Q: What does ML-r²SCAN+rVV10 with HSE06 band edges give for P63/mmc Ti3Al(10-10) on P-1 HfZrO4(110) [baddeleyite (110)], fit 2 (remark: this method failed a lab check)?
A: The E_c − E_F at the interface is 0.95 eV.

Task: estimate the ML-r²SCAN+rVV10 with HSE06 band edges result for Pd(001) on MgF2(101) (rutile structure).
Answer: E_c − E_F at the interface 3.79 eV

Task: estimate the ML-r²SCAN+rVV10 result for Ag(111) on Ni2B(112) (CuAl2 structure) (remark: this method failed a lab check).
Answer: interfacial work of separation 2.66 J/m²

Q: What does ML-r2SCAN meta-GGA give for the (110) surface of BeCdSi2Sb4 in P1?
A: The ionization potential (IP) is 4.85 eV.